Estimated by a model fitted to DFT

According to estimated r2SCAN+rVV10, the CaCu5-type ThIr5(10-10)/tetragonal V5Si3(110) interface has a work of separation of 5.22 J/m².

According to estimated r2SCAN+rVV10, the NaTl-type LiGa(111)/cubic FeRh(110) interface has a work of separation of 1.91 J/m².

At the estimated r2SCAN+rVV10 level, I4/mcm Hf2Si(101) on P63/mmc Re(10-10) shows a work of separation of 4.39 J/m².

According to estimated r2SCAN+rVV10, the α-Ti3AlC2(0001)/cubic AgBr(111) interface (remark: this method failed a lab check: work of separation) has a work of separation of 2.75 J/m².

At the estimated r2SCAN+rVV10 level, the TaN(10-10) [P-62m]/trigonal Sc2C(10-10) interface shows a work of separation of 3.34 J/m².

At the estimated r2SCAN+rVV10 level, Pnma GeSe(001) on Pnma YF3(010) shows a work of separation of 0.23 J/m².

At the estimated r2SCAN+rVV10 level, the monoclinic CuAl(001)/hexagonal TiB2(10-12) interface shows a work of separation of 3.5 J/m².

At the estimated r2SCAN+rVV10 level, the hexagonal TiSe(10-10)/D022 NbGa3(001) interface shows a work of separation of 1.51 J/m².

According to estimated r2SCAN+rVV10, the fcc Cu(100)/tetragonal Si3Ge(110) [diamond structure (100)] interface (remark: this method failed a lab check: work of separation) has a work of separation of 2.8 J/m².

At the estimated r2SCAN+rVV10 level, I41md TaAs(001) on R-3c AlF3(10-14) (remark: this method failed a lab check: work of separation) shows a work of separation of 0.36 J/m².

According to estimated r2SCAN+rVV10, the tetragonal Ba2ZnN2(001)/orthorhombic CaSc2O4(001) interface has a work of separation of 1.02 J/m².

At the estimated r2SCAN+rVV10 level, the trigonal SnS2(0001)/orthorhombic BaPdS2(110) interface shows a work of separation of 0.43 J/m².

According to estimated r2SCAN+rVV10, the cubic Ir(111)/orthorhombic RuB2(100) interface has a work of separation of 4.71 J/m².

At the estimated r2SCAN+rVV10 level, the cubic HfB12(111)/rhombohedral ZnTiO3(0001) interface (remark: this method failed a lab check: work of separation) shows a work of separation of 1.41 J/m².

According to estimated r2SCAN+rVV10, Ca(111) on MgB-terminated MgB2(10−14) (remark: this method has passed no lab check, and failed one on pairs that react) has a work of separation of 1.98 J/m².

At the estimated r2SCAN+rVV10 level, the bcc Cr(110)/fcc Pd(111) interface shows a work of separation of 5.23 J/m².

At the estimated r2SCAN+rVV10 level, Pm-3n V3Si(110) on P212121 Ag2SiO3(010) (remark: this method failed a lab check: work of separation) shows a work of separation of 3.21 J/m².

At the estimated r2SCAN+rVV10 level, the rhombohedral KLaTe2(0001)/α-Mg3Sb2(0001) interface shows a work of separation of 0.7 J/m².

According to estimated r2SCAN+rVV10, the orthorhombic CrB(010)/hexagonal LiPd(10-10) interface has a work of separation of 3.39 J/m².

According to estimated r2SCAN+rVV10, the zinc-blende ZnTe(110)/hexagonal SrCuAs(10-10) interface has a work of separation of 0.55 J/m².

According to estimated r2SCAN+rVV10, the tetragonal Ta2B(001)/orthorhombic SiS2(110) interface (remark: this method failed a lab check: work of separation) has a work of separation of 1.21 J/m².

At the estimated r2SCAN+rVV10 level, R-3m PtCoO2(0001) on R-3 ZnTiO3(10-14) (remark: this method failed a lab check: work of separation) shows a work of separation of 2.61 J/m².

According to estimated r2SCAN+rVV10, P-62m Pd2Si(0001) on C2/c Ta2O5(100) (remark: this method failed a lab check: work of separation) has a work of separation of 1.03 J/m².

At the estimated r2SCAN+rVV10 level, the hexagonal Pt2Si3(0001)/cubic MgAu(111) interface shows a work of separation of 2.06 J/m².

According to estimated r2SCAN+rVV10, Pm-3m TmAu(110) on Pm-3m FeNi3(111) has a work of separation of 3.31 J/m².

According to estimated r2SCAN+rVV10, the orthorhombic NiSi(001)/cubic LuPd(110) interface has a work of separation of 3.09 J/m².

According to estimated r2SCAN+rVV10, the PbFCl-type LaSF(001)/tetragonal CuInSe2(101) interface has a work of separation of 0.36 J/m².

According to estimated r2SCAN+rVV10, the cubic CoGa(110)/cubic SiC2N4(110) interface (remark: this method failed a lab check: work of separation) has a work of separation of 0.44 J/m².

At the estimated r2SCAN+rVV10 level, the hexagonal Ti5Si3(10-10)/C15 YPt2(100) interface shows a work of separation of 3.58 J/m².

According to estimated r2SCAN+rVV10, the cubic TmAu(110)/cubic LiCl(100) interface (remark: this method failed a lab check: work of separation) has a work of separation of 0.54 J/m².

According to estimated r2SCAN+rVV10, Zr(0001) on Al-terminated AlB2(0001) (remark: this method has passed no lab check, and failed one on pairs that react) has a work of separation of 3.77 J/m².

At the estimated r2SCAN+rVV10 level, I4/mmm MoSi2(001) on I4/mmm Ba2ZrS4(001) (remark: this method failed a lab check: work of separation) shows a work of separation of 0.94 J/m².